Does anyone have the ML-estimated refractive index of Cs2Cr0.9P0.1O4 handy?
It's 1.8.
RbBe₄SbO₇ has an ML-estimated refractive index that is 1.73.